Rough figures, taken from calculations and perturbed at random.

Approximate HSE06 puts the binding energy (positive if they attract) (between neutral defects) for a Bi substitutional adjacent to a Te substitutional in diamond cubic Si (Fd-3m, no. 227) at about 0.48 eV.
For the binding energy (positive if they attract) (between neutral defects) of a Si-for-Ga substitution adjacent to H in an interstitial position in β-Ga2O3 (C2/m, no. 12), approximate HSE06 yields -0.06 eV.
As for a Si-for-Al substitution adjacent to a missing La atom in rhombohedral AlLaO3 (R-3c, no. 167) (remark: the host may rearrange around Si_Al–v_La(0)), the binding energy (positive if they attract) (between neutral defects) with approximate HSE06 comes out at about 4.7 eV.
For the binding energy (positive if they attract) (between neutral defects) of an Y-for-Hf substitution adjacent to H in an interstitial position in zircon-type HfSiO4, approximate HSE06 yields about 6.0 eV.
We consider an oxygen–titanium divacancy in antiferrodistortive TiSrO3 (remark: sensitive to the host's soft mode; the perfect host can distort, which the reference lacks; the host may rearrange around v_O–v_Ti(0); the host may rearrange around v_Ti(0); v_Ti can rearrange into a lower defect), for which the approximate HSE06 binding energy (positive if they attract) (between neutral defects) is 5.08 eV.
Entry for a Ga-for-Zn substitution adjacent to a missing O atom in wurtzite ZnO: approximate HSE06 binding energy (positive if they attract) (between neutral defects) = -0.10 eV.
With the approximate HSE06 functional, the binding energy (positive if they attract) (between neutral defects) for a C-for-O substitution adjacent to a La-for-Hf substitution in ZrHfO4 (Pc, no. 7, ordered alloy phase) works out to 3.02 eV.
The approximate HSE06 prediction for the binding energy (positive if they attract) (between neutral defects) of an O-for-N substitution adjacent to an O-for-N substitution in wurtzite AlN (P63mc, no. 186) is about 1.0 eV.
Approximate HSE06 puts the binding energy (positive if they attract) (between neutral defects) for Sb on Si's site next to interstitial Ni in diamond cubic Si (Fd-3m) at about 0.1 eV.
Approximate HSE06 | a Zn-for-Sn substitution adjacent to H in an interstitial position in rutile SnO2 | binding energy (positive if they attract) (between neutral defects) | about 2.8 eV
For an Al-for-Hf substitution adjacent to a N-for-O substitution in ZrHfO4 (Pc, no. 7, ordered alloy phase), the binding energy (positive if they attract) (between neutral defects) at the approximate HSE06 level of theory is about 1.3 eV.
Note on an Al-for-Y substitution adjacent to a Hf-for-Y substitution in cubic Y2O3 (Ia-3, no. 206): binding energy (positive if they attract) (between neutral defects) with approximate HSE06 is about 0.17 eV.
Q: What is the approximate HSE06 binding energy (positive if they attract) (between neutral defects) for a P-for-Ge substitution adjacent to a P-for-Ge substitution in alpha-quartz GeO2 (remark: the host may rearrange around P_Ge–P_Ge(0))? A: 1.60 eV.
The binding energy (positive if they attract) (between neutral defects) obtained with approximate HSE06 for Al on Hf's site next to N on O's site in HfZrO4 (Pc, an ordered alloy) is about 1.73 eV.
